At the ML-HSE06 level, the (100) surface plane of AlGeRe (I4mm, #107) (from the bulk band edges) shows an ionization energy of 4.45 eV. At the ML-r2SCAN level, the (10-10) surface plane of Al₃Hf₃NNb₂ (P6₃/mcm, #193) shows a work function of 4.47 eV. At the ML-r2SCAN level, BiLuO₃ (R-3, #148) shows a predicted band gap of 3.21 eV. At the ML-r2SCAN level, silicon (100) covered by Pt₂Ge shows an interface energy of -0.58 J/m². At the ML-r²SCAN+rVV10 level, Ca₃Mg₂Sb₄ (C2/m, #12) shows a plasma frequency of 1.27 eV. According to ML-DD-RSH-CAM, F on Se's site in GaSe (P63/mmc) (remark: further charges may be stable) has a transition level above valence band (+1/0) of 1.02 eV. At the ML-r2SCAN level, a neutral La vacancy (VLa) in ILa₃O₆Th (Cmcm, #63) (La-rich conditions) shows a defect formation energy of 12.13 eV. According to ML-r2SCAN, Cs₂IrO₄Rb (I-4m2, #119) has an electronic permittivity by r2SCAN of 3.97. At the ML-r2SCAN level, a-Ge₅₇Sb₁₈Te₂₅ (remark: a learned potential made the glass) shows a static dielectric constant of 30.3. According to ML-HSE06, cadmium indium sulfide (CdIn₂S₄) (P4₁22, #91) has a predicted band gap of 1.63 eV. According to ML-r2SCAN, the (20-5) surface plane of B₉O₁₀Ta₁₇ (C2/m, #12) has a work function of 3.94 eV. At the ML-r²SCAN+rVV10 level, C₁₂H₂₆Br₂N₂O₂ (P-1, #2) shows a predicted band gap of 5.23 eV.